Rough figures, taken from calculations and perturbed at random

1. SiC (space group P63mc), 0 state of Pd_int, 4H: approximate r2SCAN energy barrier for diffusion (excluding formation) (within the (0 0 1) plane) 0.72 eV
2. monoclinic ZrO2, nearest-neighbor pair of a H_i interstitial and a Nb_Zr substitution: approximate HSE06 thermodynamic +2/+1 level above the valence band 3.34 eV